README: all listed values are machine-learned estimates of what the stated method would give and should not be cited as calculations or measurements. Some random noise has been added.

Within the ML-r2SCAN approximation, the segregation energy (dopant energy at the best interface site minus that inside the semiconductor) for an extra Au atom between lattice sites where NbGe2 (CrSi2 type) meets Si(110) (remark: an idealized interface) takes the value -2.8 eV.
When a monovacancy and one Mg atom in place of a host Si atom in adjacent positions in the silicon lattice is treated with ML-HSE06, the neutral-state binding energy is about 2.19 eV.
Question: For a single W interstitial at the interface between Zr3Si2 (U3Si2 type) and Ge(110) (remark: an idealized interface), what is the segregation energy (energy change on moving the dopant from inside the semiconductor to its most stable interface site) in ML-r2SCAN? Answer: about -2.9 eV.
For reference, the ML-HSE06 neutral-pair binding energy for Ge containing a substitutional Ni atom and an interstitial W atom as nearest neighbours is about 2.4 eV.
The ML-HSE06 number for the pair binding energy of zinc-blende ZnSe containing interstitial N and Sb substituting for Se as nearest neighbours (remark: all defects neutral) is about 1.9 eV.
Our ML-HSE06 estimate of the neutral-pair binding energy (positive when the pair is more stable than its separate neutral parts) for Au at an interstitial site directly beside the Zr interstitial in silicon is 1.0 eV.
Within the ML-HSE06 approximation, the defect-defect binding energy for the 1NN complex of a single Pd interstitial with an interstitial Al atom in germanium (remark: all defects neutral) takes the value 1.0 eV.
In the ML-r2SCAN description of an extra Cr atom between lattice sites at the junction of amorphous HfSiO4 and Si(001) (remark: an idealized interface; a learned potential made the glass), the segregation energy (energy change on moving the dopant from inside the semiconductor to its most stable interface site) is about -0.27 eV.
